Surrogate-model predictions

{"compound": "4H-SiC", "system": "beryllium–sulfur complex (BeC–SC)", "method": "ML-estimated HSE06", "remark": "shallow levels aren't counted", "transition level below conduction band (+2/+1) [eV]": 2.94}